compound	space group	theory	birefringence at long wavelengths
La3CuO6	P-1	ML-r²SCAN shifted to the HSE06 gap	0.35
K2MnInBr4	P2/m, monoclinic	ML-r²SCAN+rVV10 shifted to the HSE06 gap	0.0257